Predictions of a model fitted to DFT:

[ML-r2SCAN+rVV10] Fr2PCl5 (space group I4mm): electron effective mass along the c axis = 2.36 m₀
[ML-r2SCAN+rVV10] stannite Ag₂CdSnS₄: electron effective mass along the c axis = 0.141 m₀
[ML-r2SCAN+U+rVV10] Br20 Co1 Li6 Nb3 Rb3 (space group P1): electron effective mass along the c axis = 11.4 m₀
[ML-r2SCAN meta-GGA] F7 K1 Pb1 Zr1 (space group Pnna): electron effective mass along the c axis = 3.9 m₀
[ML-r2SCAN+U] Mo1 O7 Y3 (space group Pnma): electron effective mass along the c axis = 2.01 m₀
[ML-r2SCAN+rVV10] Hg2Sn2AsSb3 (space group C2): electron effective mass along the c axis = 0.070 m₀
[ML-r2SCAN meta-GGA] As2 Pd3 S6 (space group P3̄m1): electron effective mass along the c axis = 0.65 m₀
[ML-r2SCAN meta-GGA] C9H11NOS (space group P-1): electron effective mass along the c axis = 3.3 m₀
[ML-r2SCAN+U] CsFeUO6 (space group P312): electron effective mass along the c axis = 30 m₀
[ML-r2SCAN+rVV10] MnTc4O15 (space group P21/c): electron effective mass along the c axis = 4.8 m₀
[ML-r2SCAN+rVV10] Cd1 H8 I2 N2 O10 (space group Cmmm): electron effective mass along the c axis = 2.46 m₀
[ML-r2SCAN+U] Co1 Ga1 O3 (space group Pna2₁): electron effective mass along the c axis = 2.64 m₀
[ML-r2SCAN+rVV10] Ag2MgSnS4 (space group Pmn21): electron effective mass along the c axis = 0.220 m₀
[ML-r2SCAN+rVV10] CsUIF3 (space group Ama2): electron effective mass along the c axis = 0.93 m₀
[ML-r2SCAN+rVV10] As1 Br4 O1 Rb1 (space group C2): electron effective mass along the c axis = 0.71 m₀
[ML-r2SCAN+rVV10] Au1 Fr1 In1 S2 (space group Cmme): electron effective mass along the c axis = 0.53 m₀